Rough figures, taken from calculations and perturbed at random

approximate HSE06 run on monoclinic ZrO2 (space group P21/c), complex of C in place of one O atom and a C atom occupying an O site (remark: a level of C_O–C_O may be missing) finished: E(0/-2) − E_VBM = 4.32 eV
approximate HSE06 run on alpha-Al2O3, nearest-neighbor pair of the Al vacancy and a Zn atom occupying an Al site (remark: Zn_Al–v_Al(-4) may not be converged; Zn_Al–v_Al can rearrange into a lower defect) finished: -3/-4 level relative to the VBM = 2.09 eV
approximate HSE06 run on silicon, B_Si-C_i complex finished: 0/-1 ionization level above the VBM = 1.13 eV
approximate HSE06 run on HfSiO4 (space group I41/amd), La_Hf-H_i pair finished: position of the +1/0 level above the VBM = 0.43 eV
approximate HSE06 run on crystalline InGaZnO4, with Ga and Zn ordered in rows, Hf-on-In substitution next to a single W atom replacing In (remark: Hf_In–W_In(+4) may not be converged) finished: ε(+4/+3) above the valence band maximum = 1.72 eV
approximate HSE06 run on rhombohedral LaAlO3, N on O's site finished: ε(+4/+3) referenced to the valence band edge = 0.91 eV
approximate HSE06 run on SiGe, ordered as zinc blende (the real alloy is random), As_Si-V_Si complex (remark: As_Si–v_Si(0) can rearrange into a lower defect; As_Si–v_Si(-1) can rearrange into a lower defect) finished: thermodynamic 0/-1 level above the valence band = 1.04 eV
approximate HSE06 run on c-In2O3, C in place of one O atom next to F replacing an O atom (remark: C_O–F_O(+7) may not be converged; the host may rearrange around C_O–F_O(+5); C_O–F_O(+5) may not be converged) finished: ε(+7/+5) referenced to the valence band edge = 1.29 eV
approximate HSE06 run on β-Si3N4 (space group P63/m), nearest-neighbour configuration of the N monovacancy and an interstitial H atom (remark: the host may rearrange around v_N–H_i(0)) finished: ε(+2/0) above the valence band maximum = 1.84 eV
approximate HSE06 run on HfZrO4 (space group Pc), first-neighbour pair formed by the F_O substitutional defect and the N_O substitutional defect, an ordered alloy finished: +4/+2 level, VBM-referenced = 1.73 eV
approximate HSE06 run on hexagonal La2O3 (space group P-3m1), complex of Ge at a site normally held by La and N occupying one O site at nearest-neighbour separation (remark: Ge_La–N_O(+6) may not be converged; Ge_La–N_O(+5) may not be converged) finished: location of ε(+6/+5) above the valence band edge = 1.25 eV
approximate HSE06 run on 4H-SiC (space group P63mc), Si vacancy (remark: v_Si can rearrange into a lower defect) finished: -1/-2 ionization level above the VBM = 2.11 eV
approximate HSE06 run on β-Ga2O3 (space group C2/m), Ca_Ga-Sn_Ga complex finished: ε(+1/0) above the valence band maximum = 0.59 eV